Estimates from a network trained on simulations for materials that may not exist (not first-principles results):

ML-r2SCAN predicts that a largely disordered AuHf gate on amorphous ZrO2 (remark: a learned potential made the glass) has a work of adhesion Wad for rigid separation of 4.09 J/m².

ML-r2SCAN gives a crystalline TaTiN2 gate on amorphous HfO2 (remark: a learned potential made the glass) a work of adhesion Wad for rigid separation of 2.05 J/m².

ML-r2SCAN gives crystalline IrCd on amorphous ZrO2 with 7 O/nm² between them (remark: a learned potential made the glass) a work of adhesion Wad for rigid separation of 2.61 J/m².

ML-r2SCAN predicts that a Rh3Al gate on amorphous Al2O3 (remark: a learned potential made the glass) has a work of adhesion Wad for rigid separation of 1.68 J/m².

ML-r2SCAN predicts that crystalline Re3Zn on amorphous HfO2 with 4.5 O/nm² between them (remark: a learned potential made the glass) has a work of adhesion Wad for rigid separation of 2.09 J/m².

ML-r2SCAN gives an Os3Ir gate on amorphous HfO2 (remark: a learned potential made the glass) a work of adhesion Wad for rigid separation of 2.17 J/m².

ML-r2SCAN predicts that a Zn3Ba gate on amorphous HfSiO4 (remark: a learned potential made the glass) has a work of adhesion Wad for rigid separation of 1.60 J/m².

ML-r2SCAN predicts that a largely disordered Ru3Co gate on amorphous HfO2, with 4.5 O/nm² at the interface (remark: a learned potential made the glass) has a work of adhesion Wad for rigid separation of 2.02 J/m².

ML-r2SCAN predicts that a Cu3Ba gate on amorphous Al2O3 (remark: a learned potential made the glass) has a work of adhesion Wad for rigid separation of 1.65 J/m².

ML-r2SCAN gives a crystalline HfZrC2 gate on amorphous Al2O3 (remark: a learned potential made the glass) a work of adhesion Wad for rigid separation of 1.50 J/m².

ML-r2SCAN gives In3Ru on amorphous HfSiO4 (remark: a learned potential made the glass) a work of adhesion Wad for rigid separation of 0.30 J/m².

ML-r2SCAN predicts that a crystalline Hf3V gate on amorphous Al2O3 (remark: a learned potential made the glass) has a work of adhesion Wad for rigid separation of 4.21 J/m².

ML-r2SCAN predicts that a Hf3Be gate on amorphous ZrO2, with 2 O/nm² at the interface (remark: a learned potential made the glass) has a work of adhesion Wad for rigid separation of 4.31 J/m².

ML-r2SCAN gives a Rh3Ti gate on amorphous SiO2 (remark: a learned potential made the glass) a work of adhesion Wad for rigid separation of 1.00 J/m².

ML-r2SCAN predicts that a SnZr gate on amorphous HfSiO4, with 2 O/nm² at the interface (remark: a learned potential made the glass) has a work of adhesion Wad for rigid separation of 1.48 J/m².

ML-r2SCAN gives a crystalline Ni3Ag gate on amorphous HfO2 (remark: a learned potential made the glass) a work of adhesion Wad for rigid separation of 1.15 J/m².

ML-r2SCAN gives an Ir3W gate on amorphous HfO2, with 2 O/nm² at the interface (remark: a learned potential made the glass) a work of adhesion Wad for rigid separation of 2.50 J/m².

ML-r2SCAN predicts that a Cd gate on amorphous HfO2 (remark: a learned potential made the glass) has a work of adhesion Wad for rigid separation of 0.47 J/m².

ML-r2SCAN predicts that largely disordered AlZr on amorphous ZrO2 (remark: a learned potential made the glass) has a work of adhesion Wad for rigid separation of 3.45 J/m².

ML-r2SCAN gives AgCd on amorphous Al2O3 with 2 O/nm² between them (remark: a learned potential made the glass) a work of adhesion Wad for rigid separation of 1.96 J/m².

ML-r2SCAN gives NbSi on amorphous ZrO2 (remark: a learned potential made the glass) a work of adhesion Wad for rigid separation of 1.82 J/m².

ML-r2SCAN gives a W3Cu gate on amorphous SiO2 (remark: a learned potential made the glass) a work of adhesion Wad for rigid separation of 1.26 J/m².

ML-r2SCAN predicts that crystalline BeSc on amorphous ZrO2 (remark: a learned potential made the glass) has a work of adhesion Wad for rigid separation of 4.65 J/m².

ML-r2SCAN gives a Tc3Ta gate on amorphous ZrO2, with 2 O/nm² at the interface (remark: a learned potential made the glass) a work of adhesion Wad for rigid separation of 3.18 J/m².